Surrogate-model predictions

ML-HSE06 predicts that the nearest-neighbour pair of F substituting for O and Sc on the Ge sublattice in rutile GeO2 has a binding energy (attraction positive) for F_O(+1) + Sc_Ge(0) → F_O–Sc_Ge(+1) of 0.57 eV.
estimated HSE06 predicts that Be on the C site beside a B atom occupying a Si site in 3C-SiC in F-43m has a binding energy for all-neutral constituents of 2.14 eV.
ML-predicted HSE06 gives substitutional Hf on the Zr sublattice paired with an O_Zr substitution in monoclinic ZrO2 (remark: shallow levels aren't counted) a thermodynamic -3/-4 level above the valence band of 4.27 eV.
ML-predicted HSE06 predicts that S substituting for O beside substitutional Mg on the Ti sublattice in anatase TiO2 has a binding energy (attraction positive) for Mg_Ti(-2) + S_O(+6) → Mg_Ti–S_O(+4) of 2.06 eV.
ML-HSE06 predicts that the 1NN complex of Ca substituting for Si with the Cr interstitial in low quartz (SiO2) (remark: shallow levels aren't counted) has a transition level above valence band (-1/-2) of 7.06 eV.
surrogate HSE06 predicts that W in place of one Al atom next to an extra, interstitial H atom in zinc-blende AlAs has a binding energy (positive if they attract) (W_Al(0) + H_i(-1) → W_Al–H_i(-1)) of 0.57 eV.
ML-estimated r2SCAN gives P migration by the vacancy mechanism in HfO2 in Pca21 (polar orthorhombic, on Hf's site, paired with a vacancy of Hf, charge -3) an energy barrier for diffusion (excluding formation) of 3.63 eV.
estimated HSE06 gives the 1NN complex of Te occupying one N site with a single Cu interstitial in wurtzite GaN (remark: shallow levels aren't counted) a location of ε(+3/+2) above the valence band edge of 0.06 eV.